Machine-learning estimates, not calculations

surrogate r2SCAN+rVV10 predicts that the copper aluminum disulfide (110)/cubic germanium telluride (110) interface has a work of separation (WoS) of 0.37 J/m^2. surrogate r2SCAN+rVV10 gives the Cu2CdSnTe4(001)/magnesium germanium arsenide (001) interface a work of separation (WoS) of 0.94 J/m^2.